Rough figures, taken from calculations and perturbed at random

alpha-Ge, C_Ge–B_Ge complex
functional: approximate HSE
binding energy of the complex for neutral pair from neutral constituents (positive = bound): -0.26 eV